{"formula": "BiTe4", "sg": "P4/mcc", "xc": "ML-r²SCAN", "bulk resistivity at room temperature [μΩ-cm]": 71}
{"formula": "Zr4GeBi3", "sg": "P2/c", "xc": "ML-r²SCAN", "bulk resistivity at room temperature [μΩ-cm]": 48}
{"formula": "PrCuIn", "sg": "Cmme", "xc": "ML-r²SCAN", "bulk resistivity at room temperature [μΩ-cm]": 57}
{"formula": "Sr8La", "sg": "I4/mmm", "xc": "ML-PBEsol+SOC", "bulk resistivity at room temperature [μΩ-cm]": 62}